the ZrTe2/single-layer MoSe2 contact was studied in ML-r2SCAN+rVV10 with HSE06 band edges (remark: this method failed a lab check), where its n-type SBH equals 1.16 eV.
Within ML-r2SCAN+rVV10 with HSE06 band edges, the HfSiS/single-layer InSe contact (remark: this method failed a lab check) is found to have an n-type SBH of 0.63 eV.